Machine-learning estimates for materials that may not exist (not calculations):

Q: What does ML-r2SCAN with hybrid band edges give for amorphous Ti0.8Dy0.2O1.9 on GaN (remark: a learned potential made the glass; this method failed a lab check; 4f levels left out)?
A: The band offset CBM(Ti₀.₈Dy₀.₂O₁.₉) − CBM(GaN) is 0.73 eV.

Task: estimate the ML-r2SCAN+rVV10 result for IrO₂(110) (rutile type) with a Cr(110) overlayer (remark: this method failed a lab check).
Answer: interface separation energy 4.09 J m⁻²

Task: estimate the ML-r2SCAN+rVV10 result for LaGeNbO₆ [P312].
Answer: modulus of elasticity in shear 57 GPa

Task: estimate the ML-r2SCAN result for Lu₂CrO₆ [I4̄2m] (remark: without LO-TO splitting).
Answer: highest optical phonon frequency at Γ 943 cm-1

Q: What does ML-HSE06 with spin-orbit coupling where it matters give for Ag₂HgSiO₄ [I4̄]?
A: The electron effective mass is 0.31 mₑ.

Task: estimate the ML-HSE06 + SOC result for the AlSb₀.₈₇₅As₀.₁₂₅–AlSb₀.₇₅As₀.₂₅ heterointerface grown on In₀.₃₇₅Al₀.₆₂₅As(001) (remark: this method failed a lab check).
Answer: band offset CBM(AlAs₀.₂₅Sb₀.₇₅) − CBM(AlAs₀.₁₂₅Sb₀.₈₇₅) -0.01 eV

Q: What does ML-HSE06 give for GaAl₄N₅ [R3m]?
A: The estimated Eg is 4.60 eV.

Q: What does ML-r2SCAN give for amorphous Si70Al25P5 oxide (remark: a learned potential made the glass)?
A: The low-frequency dielectric constant is 4.38.